Predictions of a model fitted to DFT (not first-principles results):

ML-r2SCAN+rVV10 run on Zn (10-10)/ML SnS finished: unrelaxed work of separation = 0.5 J/m²
ML-r2SCAN+rVV10 run on HfTe2/ML GaTe finished: unrelaxed work of separation = 0.2 J/m²
ML-r2SCAN+rVV10 run on PtTe/ML h-BN finished: unrelaxed work of separation = 0.3 J/m²
ML-r2SCAN+rVV10 run on PdTe2/ML Bi2Te3 finished: unrelaxed work of separation = 0.3 J/m²
ML-r2SCAN+rVV10 run on Cu3Au (111)/ML WSe2 finished: unrelaxed work of separation = 0.7 J/m²
ML-r2SCAN+rVV10 run on Os (0001)/ML GaS finished: unrelaxed work of separation = 1.0 J/m²
ML-r2SCAN+rVV10 run on Pb (100)/ML Bi2Se3 finished: unrelaxed work of separation = 0.4 J/m²
ML-r2SCAN+rVV10 run on Ni (111)/ML MoSi2N4 finished: unrelaxed work of separation = 0.5 J/m²
ML-r2SCAN+rVV10 run on ZrSiTe/ML InSe finished: unrelaxed work of separation = 0.3 J/m²
ML-r2SCAN+rVV10 run on monolayer BiOI on NbN(100) finished: unrelaxed work of separation = 0.7 J/m²
ML-r2SCAN+rVV10 run on TiS2/ML WSSe (Se side down) finished: unrelaxed work of separation = 0.3 J/m²
ML-r2SCAN+rVV10 run on monolayer SnSe on NbSe2 finished: unrelaxed work of separation = 0.4 J/m²